Please note that all values here are machine-learned estimates of the indicated method's results, not actual calculations or measurements. Some random noise has been added.

[surrogate HSE06] The pair binding energy (neutral charge states, negative if unbound) for one Ba atom in place of a host Si atom paired with a vacant Si site at nearest-neighbour distance in SiGe, ordered as zinc blende (the real alloy is random) is 2.78 eV.
Within the surrogate HSE06 approximation, the interstitial trapping energy (energy before capture minus energy after, neutral charge states throughout) for germanium containing a single Fe interstitial attached to a cluster of two Te substituted next to a vacancy takes the value about 2.53 eV.
Checked the surrogate r2SCAN relaxed separation energy per unit area for the interface between In(101) and ZrSi2(001) (C49 structure) containing H at 12.8 atoms per nm² (remark: not checked against measurements) and got 0.26 J/m².
For a system consisting of the Ta(110)/AlN(11-20) (wurtzite structure) boundary decorated with C at 0.18 monolayer coverage (remark: not checked against measurements), the surrogate r2SCAN relaxed separation work (lower of the values for leaving the impurity on the film or on the substrate) is 2.0 J/m².
The short answer is that the surrogate r2SCAN energy of segregation (dopant at the optimal interface site minus dopant in the semiconductor) for Au2Ga on Si(110) with B substituting for Si at the interface (remark: an idealized interface) is -0.76 eV.
